ML-r²SCAN gives Sr2Ti2CdIr3Rh4 (Cmcm) a reflectivity for light of wavelength 633 nm of 55.3 %.